Output of a DFT surrogate (not simulated directly):

- β-Al0.75Ga1.25O3/β-Al0.75In0.25GaO3 on β-Al0.25Ga1.75O3(010): an ML model of a dielectric-dependent hybrid with spin–orbit coupling (remark: this method failed a lab check) E_c(β-Al0.75In0.25GaO3) - E_c(β-Al0.75Ga1.25O3) -0.3 eV
- junction between β-Ga1.75In0.25O3 and β-BScO3 on a (010) β-Ga2O3 substrate: an ML model of a dielectric-dependent hybrid with spin–orbit coupling (remark: this method failed a lab check) E_c(β-BScO3) - E_c(β-In0.25Ga1.75O3) 1.5 eV
- CaSn0.25Ti0.75O3/PbTiO3 on CaHfO3(001): an ML model of a dielectric-dependent hybrid with spin–orbit coupling (remark: this method failed a lab check) E_c(PbTiO3) - E_c(CaSn0.25Ti0.75O3) -0.4 eV
- junction between BaGe0.5Hf0.5O3 and Ba0.5Pb0.5Sn0.5Ti0.5O3 on a (001) SrZrO3 substrate: an ML model of a dielectric-dependent hybrid with spin–orbit coupling (remark: this method failed a lab check) E_c(Ba0.5Pb0.5Sn0.5Ti0.5O3) - E_c(BaHf0.5Ge0.5O3) -1.7 eV
- junction between β-Ga1.75In0.25O3 and β-AlGa0.5In0.5O3 on a (001) β-Al0.75Ga1.25O3 substrate: an ML model of a dielectric-dependent hybrid with spin–orbit coupling (remark: this method failed a lab check) E_c(β-AlIn0.5Ga0.5O3) - E_c(β-In0.25Ga1.75O3) 0.3 eV
- junction between PbTiO3 and CaSn0.75Hf0.25O3 on a (001) PbSn0.75Ti0.25O3 substrate: an ML model of a dielectric-dependent hybrid with spin–orbit coupling (remark: this method failed a lab check) E_c(CaHf0.25Sn0.75O3) - E_c(PbTiO3) 1.3 eV
- junction between β-Ga1.25Al0.75O3 and β-Al0.5In0.25Ga1.25O3 on a (001) β-In0.25Ga1.75O3 substrate: an ML model of a dielectric-dependent hybrid with spin–orbit coupling (remark: this method failed a lab check) E_c(β-Al0.5In0.25Ga1.25O3) - E_c(β-Al0.75Ga1.25O3) -0.4 eV
- junction between β-Al0.5In0.25Ga1.25O3 and β-Al1.25In0.5Ga0.25O3 on a (010) β-AlGaO3 substrate: an ML model of a dielectric-dependent hybrid with spin–orbit coupling (remark: this method failed a lab check) E_c(β-Al1.25In0.5Ga0.25O3) - E_c(β-Al0.5In0.25Ga1.25O3) 0.1 eV
- BaTiO3/Sr0.5Pb0.5TiO3 on Ba0.5Sr0.5Zr0.25Sn0.75O3(001): an ML model of a dielectric-dependent hybrid with spin–orbit coupling (remark: this method failed a lab check) E_c(Sr0.5Pb0.5TiO3) - E_c(BaTiO3) 0.2 eV
- junction between CaZrO3 and BiScO3 on a (001) BaTiO3 substrate: an ML model of a dielectric-dependent hybrid with spin–orbit coupling (remark: this method failed a lab check) E_c(BiScO3) - E_c(CaZrO3) -1.3 eV
- junction between β-Ga1.25Al0.75O3 and β-Al1.5In0.25Ga0.25O3 on a (010) β-Al1.25In0.25Ga0.5O3 substrate: an ML model of a dielectric-dependent hybrid with spin–orbit coupling (remark: this method failed a lab check) E_c(β-Al1.5In0.25Ga0.25O3) - E_c(β-Al0.75Ga1.25O3) 0.2 eV
- LaScO3/BaTiO3 on CaHfO3(001): an ML model of a dielectric-dependent hybrid with spin–orbit coupling (remark: this method failed a lab check) E_c(BaTiO3) - E_c(LaScO3) -2.8 eV